Task: estimate the ML-RPBE result for the (331) surface of Ti5Os [Cmmm].
Answer: adsorption energy of H by RPBE -0.99 eV